## Fe8Os5Ir3Al31 (Pmm2)
ML-r2SCAN meta-GGA results
estimated VBM–CBM gap: 0.00 eV

## Zr5Si3 on GaSb(110)
ML-r2SCAN meta-GGA results
interface energy: 0.61 J/m^2

## Cd4HgS5 (R3m)
ML-HSE06 hybrid DFT results
optical permittivity ε_opt: 5.64

## a-Si-Hf-Na-O (cation ratio Si:Hf:Na = 82:11:7)
ML-r2SCAN+rVV10 results
remark: a learned potential made the glass
formation energy per atom: -3.02 eV per atom

## FeNa3S3 (P21/c, No. 14), point defect V_Fe
ML-r2SCAN+rVV10 with HSE06 band edges results
remark: further charges may be stable
(-1/0) level relative to the valence band maximum: 1.63 eV

## a-Se-Sn-Te (33 at.% Sn and 24 at.% Te, balance Se)
ML-r2SCAN+D3 results
remark: a learned potential made the glass
formation energy per atom: -0.17 eV per atom

## Cu2O (111) with a Pd (001) overlayer
ML-r2SCAN+rVV10 with HSE06 band edges results
n-SBH: 1.16 eV

## Pm-3m HoMg(100) on F-43m BN(110)
ML-r2SCAN+rVV10 with HSE06 band edges results
remark: this method failed a lab check; 4f levels left out
n-SBH: 2.78 eV

## MoNi8MgAs7 (P6mm, No. 183)
ML-r2SCAN+rVV10 results
estimated VBM–CBM gap: 0.00 eV

## La0.5Y0.5ScO3/SrZr0.5Sn0.5O3 heterojunction, strained to PbTiO3 (001)
an ML model of a dielectric-dependent hybrid + spin-orbit coupling results
remark: this method failed a lab check
band offset CBM(SrZr0.5Sn0.5O3) − CBM(La0.5Y0.5ScO3): -0.14 eV

## TiSrSi3O9(0001) surface (P-6c2, No. 188), from the bulk band edges
ML-HSE06 hybrid DFT results
valence band maximum below the vacuum level: 4.97 eV

## YSi3N5 (P212121, No. 19), point defect Cr_N
ML-r2SCAN with HSE06 band edges results
remark: further charges may be stable
(-1/0) level relative to the valence band maximum: 3.12 eV

## ordered Mg0.5Zn0.5Se (R3m, No. 160), point defect Al_Mg
ML-r2SCAN+rVV10 with HSE06 band edges results
remark: further charges may be stable
(0/+1) level relative to the valence band maximum: 2.73 eV

## digallium trisulfide (Cm, No. 8)
ML-r2SCAN+rVV10 and HSE06 results
static relative permittivity: 8.7

## HfMgGe3O9(010) surface (P-1, No. 2), from the bulk band edges
ML-HSE06 hybrid DFT results
valence band maximum below the vacuum level: 8.61 eV

## thulium oxysulfide(01-11) surface (P-3m1, No. 164)
ML-r2SCAN meta-GGA results
remark: 4f levels left out
valence band maximum below the vacuum level: 5.51 eV

## Ba0.5Sr0.5ZrO3/Ba0.5Ca0.5HfO3 heterojunction, strained to BaSn0.5Ti0.5O3 (001)
an ML model of a dielectric-dependent hybrid + spin-orbit coupling results
remark: this method failed a lab check
band offset VBM(Ba0.5Sr0.5ZrO3) − VBM(Ba0.5Ca0.5HfO3): 0.05 eV

## tristrontium magnesium disilicate (P-3m1, No. 164), migration of the oxygen interstitial, ion charge: -2, path: the easiest
ML-r2SCAN on a learned potential's paths results
migration barrier Em: 0.62 eV

## K2Cr3O10 (C2/c)
ML-r2SCANh results
remark: without LO-TO splitting
highest phonon wavenumber at q = 0 (without LO–TO splitting): 1067 cm^-1

## CeO5Se (C2/c, No. 15)
ML-r2SCAN meta-GGA results
mh: 3.22 m_e

## InGaAs (In content 56.25%)/InAlAs (In content 6.25%) heterojunction, strained to GaAs (001)
ML-HSE06 + spin-orbit coupling results
remark: this method failed a lab check
band offset CBM(In0.0625Al0.9375As) − CBM(In0.5625Ga0.4375As): 0.56 eV

## a-Te-Sb-Se-In (10 at.% Sb, 10 at.% Se and 3 at.% In, balance Te)
ML-r2SCAN with HSE06's shift results
remark: a learned potential made the glass; this method failed a lab check
estimated Tauc gap energy ET: 0.54 eV

## SnGaInO5 (P2/m, No. 10)
ML-HSE06 hybrid DFT results
optical permittivity ε_opt: 3.63

## SrAgP (10-10)/CaTiN2 (001) (P4/nmm) heterointerface
ML-r2SCAN+rVV10 with HSE06 band edges results
band offset VBM(SrAgP) − VBM(CaTiN2): 1.03 eV

## Zn2TeS4 (Pnna, No. 52)
ML-r2SCAN meta-GGA results
electronic part of the relative permittivity at the r²SCAN level: 7.05

## InAsP (P content 43.75%)/InAlAs (In content 75%) heterojunction, strained to InP (001)
ML-HSE06 + spin-orbit coupling results
remark: this method failed a lab check
band offset CBM(In0.75Al0.25As) − CBM(InAs0.5625P0.4375): 0.15 eV

## In(101) on GeO2(100) (rutile structure)
ML-r2SCAN+rVV10 with HSE06 band edges results
n-SBH: -0.34 eV

## Al2Zn2CaN4 (C2, No. 5)
ML-r2SCAN meta-GGA results
remark: without LO-TO splitting
highest phonon wavenumber at q = 0 (without LO–TO splitting): 762 cm^-1

## Co4Ge3As (R3, No. 146)
ML-r2SCAN meta-GGA results
intraband plasma frequency: 2.47 eV

## PtPd/a-SiO2
ML-r2SCAN meta-GGA results
remark: a learned potential made the glass
unrelaxed interfacial separation energy per unit area: 0.39 J/m^2

## Ta2MnCa2O8(110) surface (C2/c, No. 15), from the bulk band edges
ML-HSE06 hybrid DFT results
valence band maximum below the vacuum level: 4.67 eV

## YSBr (Pmmn)
ML-r2SCAN meta-GGA results
static relative permittivity: 9.4